CoScO3 in Pnma
functional: ML-r2SCAN+U shifted to the HSE06 gap
refractive index at 589 nm (along c): 2.54

triclinic In$_{31}$HfTe$_{16}$S$_{32}$ in P$\bar{1}$, No. 2
functional: ML-r2SCAN+rVV10 shifted to the HSE06 gap
refractive index at 589 nm (along c): 2.62

trigonal TlCrRuO$_{6}$ in P312, No. 149
functional: ML-r2SCAN shifted to the HSE06 gap
refractive index at 589 nm (along c): 3.38

Ba6Ho8MoWO24 in R32
functional: ML-r2SCAN shifted to the HSE06 gap
refractive index at 589 nm (along c): 2.09

rhombohedral Ca$_{2}$SeI$_{2}$ in R$\bar{3}$m, No. 166
functional: ML-r2SCAN+rVV10 shifted to the HSE06 gap
refractive index at 589 nm (along c): 2.12

AcAlO3 in C2/c
functional: ML-r2SCAN+U shifted to the HSE06 gap
refractive index at 589 nm (along c): 1.84

rhombohedral TlNdSe$_{2}$ in R$\bar{3}$m, No. 166
functional: ML-r2SCAN+rVV10 shifted to the HSE06 gap
refractive index at 589 nm (along c): 3.04

BiAuO3 in R3c
functional: ML-r2SCAN+U shifted to the HSE06 gap
refractive index at 589 nm (along c): 2.85

TeO3 in Pnma
functional: ML-r2SCAN shifted to the HSE06 gap
refractive index at 589 nm (along c): 2.14

Na2YGaBr6 in R3
functional: ML-r2SCAN+rVV10 shifted to the HSE06 gap
refractive index at 589 nm (along c): 1.93

tetragonal La$_{2}$ZnCoO$_{4}$F$_{3}$ in I4mm, No. 107
functional: ML-r2SCAN+U shifted to the HSE06 gap
refractive index at 589 nm (along c): 2.02

monoclinic Cs$_{9}$LaAg$_{6}$SF$_{28}$ in C2/c, No. 15
functional: ML-r2SCAN shifted to the HSE06 gap
refractive index at 589 nm (along c): 1.74

AgCdScCl6 in P-31c
functional: ML-r2SCAN+rVV10 shifted to the HSE06 gap
refractive index at 589 nm (along c): 1.90

hexagonal Cu$_{4}$In$_{2}$O$_{7}$ in P6$_{3}$/mmc, No. 194
functional: ML-r2SCAN shifted to the HSE06 gap
refractive index at 589 nm (along c): 2.42

Ca5(PO4)3Br in P63/m
functional: ML-r2SCAN shifted to the HSE06 gap
refractive index at 589 nm (along c): 1.74

triclinic C$_{20}$H$_{13}$Br$_{2}$P in P$\bar{1}$, No. 2
functional: ML-r2SCAN+rVV10 shifted to the HSE06 gap
refractive index at 589 nm (along c): 1.99

orthorhombic SrMnTe$_{2}$ in Cmce, No. 64
functional: ML-r2SCAN shifted to the HSE06 gap
refractive index at 589 nm (along c): 2.90

tetragonal Ba$_{3}$SrMg$_{2}$P$_{4}$ in P4$_{2}$/mcm, No. 132
functional: ML-r2SCAN+rVV10 shifted to the HSE06 gap
refractive index at 589 nm (along c): 3.26

NaCdSb in Pnma
functional: ML-r2SCAN+rVV10 shifted to the HSE06 gap
refractive index at 589 nm (along c): 4.47

monoclinic Ba$_{3}$P$_{2}$H$_{8}$O$_{12}$ in P2$_{1}$/m, No. 11
functional: ML-r2SCAN shifted to the HSE06 gap
refractive index at 589 nm (along c): 1.62

orthorhombic NaSm$_{2}$AgC$_{4}$O$_{12}$ in Cmce, No. 64
functional: ML-r2SCAN shifted to the HSE06 gap
refractive index at 589 nm (along c): 1.69

rhombohedral YOBr in R$\bar{3}$m, No. 166
functional: ML-r2SCAN+rVV10 shifted to the HSE06 gap
refractive index at 589 nm (along c): 1.98

trigonal KTlTeO$_{3}$ in P$\bar{3}$, No. 147
functional: ML-r2SCAN shifted to the HSE06 gap
refractive index at 589 nm (along c): 2.00

orthorhombic Cs$_{2}$ZnSiSe$_{4}$ in Fddd, No. 70
functional: ML-r2SCAN+rVV10 shifted to the HSE06 gap
refractive index at 589 nm (along c): 2.14

rhombohedral Cu$_{2}$TeBr$_{6}$ in R$\bar{3}$, No. 148
functional: ML-r2SCAN+rVV10 shifted to the HSE06 gap
refractive index at 589 nm (along c): 2.66

trigonal B$_{2}$As$_{2}$Te$_{5}$ in P$\bar{3}$m1, No. 164
functional: ML-r2SCAN+rVV10 shifted to the HSE06 gap
refractive index at 589 nm (along c): 4.82

FeSbS in P21/c
functional: ML-r2SCAN shifted to the HSE06 gap + SOC
refractive index at 589 nm (along c): 4.88

rhombohedral RbSc$_{2}$AtO$_{6}$ in R3, No. 146
functional: ML-r2SCAN+U shifted to the HSE06 gap
refractive index at 589 nm (along c): 2.07

orthorhombic Be$_{2}$GeO$_{4}$ in Pnma, No. 62
functional: ML-r2SCAN+rVV10 shifted to the HSE06 gap
refractive index at 589 nm (along c): 1.74

rhombohedral LaCrF$_{6}$ in R$\bar{3}$m, No. 166
functional: ML-r2SCAN+U shifted to the HSE06 gap
refractive index at 589 nm (along c): 1.63

trigonal Ca$_{2}$Mg$_{2}$O$_{2}$TeSe in P3m1, No. 156
functional: ML-r2SCAN shifted to the HSE06 gap + SOC
refractive index at 589 nm (along c): 2.26

orthorhombic Sr$_{7}$HfN$_{6}$ in Ibam, No. 72
functional: ML-r2SCAN shifted to the HSE06 gap
refractive index at 589 nm (along c): 2.60